- Ag4LaBa(010) surface in Pmmm: ML-r2SCAN meta-GGA surface formation energy 0.75 J/m^2
- SrBa4Si2N6(11-1) surface in Cc: ML-r2SCAN meta-GGA surface formation energy 0.68 J/m^2
- phenakite-type Be2GeO4(01-18) surface: ML-r2SCAN+U+rVV10 surface formation energy 1.57 J/m^2
- BiSrBaSbO6(111) surface in F-43m: ML-r2SCAN meta-GGA surface formation energy 0.86 J/m^2